Estimates for ideal, clean interfaces

Crystal	Method	Remark	Work of separation [J/m²]
P6/mmm YCu5 (10-10) covered by P-6m2 NbN (10-12)	estimated r2SCAN+rVV10	-	3.5
Ta (110) in contact with ZrSi (111)	estimated r2SCAN+rVV10	this method has passed no lab check, and failed one on pairs that react	4.03
P6/mmm NbB2 (11-20) covered by P6_3/mmc La (0001)	estimated r2SCAN+rVV10	-	3.43
R-3m PtCoO2(11-20) on Cmcm ZrSi2(021)	estimated r2SCAN+rVV10	-	3.06
I-42d AgAlS2 (110) covered by Cmcm VB (111)	estimated r2SCAN+rVV10	this method failed a lab check: work of separation	1.5
Cmcm HfSi2 (001) covered by Pm-3m RuAl (111)	estimated r2SCAN+rVV10	-	4.88
P4_2/mnm RuO2 (100) covered by Immm Ti3B4 (001)	estimated r2SCAN+rVV10	-	5.11
P6_3/mmc NiSb (10-10) covered by P-62m Pt2Ge (10-10)	estimated r2SCAN+rVV10	-	2.05